| crystal | space group | system | theory | remark | result |
|---|---|---|---|---|---|
| triclinic FeRhAs4 (0 0 1) surface | P-1, no. 2 | - | an ML model of the study of adsorption in HSE06 (starting from r²SCAN's structures) | - | CO adsorption energy (HSE06) -1.20 eV |
| monoclinic B3AlN4 | Pm, no. 6 | N-on-Al antisite (N_Al) | ML-DD-RSH-CAM | further charges may be stable | transition level ε(+1/0) measured from the VBM 2.51 eV |
| amorphous SiO2–HfO2 dielectric stack incorporating a layer of Ra–Hg–O with cation fractions of 75% Ra and 25% Hg | - | - | ML-DFT-r2SCAN | a learned potential made the glass; this method failed a lab check; the HfO2 is largely crystalline | threshold voltage shift ΔVth -1.259 V |
| melt-quenched amorphous Ge35P41Se24 (at.%) | - | - | ML-r²SCAN+rVV10 | a learned potential made the glass | ΔEf 0.02 eV per atom |
| junction between BaTiO3 and LaScO3 on LSAT(001) | - | - | an ML model of a dielectric-dependent hybrid + spin-orbit coupling | this method failed a lab check | conduction band offset of LaScO3 with respect to BaTiO3 2.81 eV |
| In (001)/InSe monolayer junction | - | - | ML-r²SCAN+rVV10 | - | unrelaxed work of separation W_sep 0.32 J m-2 |
| Ca4Fe3AlSi4B12 | C222 | (501) surface | ML-DFT-r2SCAN | - | work function φ 3.94 eV |
| monoclinic HfMg2Zr2CdO9 | C2/m, no. 12 | - | ML-DFT-r2SCAN | - | optical dielectric constant 3.98 |
| orthorhombic Ta2Ge3 (0 0 1) surface | Pmma, no. 51 | - | ML-DFT-r2SCAN | - | work function φ 4.50 eV |
| orthorhombic CuAgBi | Cmcm, no. 63 | - | ML-DFT-HSE06 | - | predicted bandgap energy 0.00 eV |
| Mg7HfTaO4N5 | Cc | - | ML-DFT-r2SCAN | - | modulus of rigidity (G) 121 GPa |
| Re3Pb on amorphous Al2O3 | - | - | ML-DFT-r2SCAN | a learned potential made the glass | unrelaxed work of separation 0.22 J m-2 |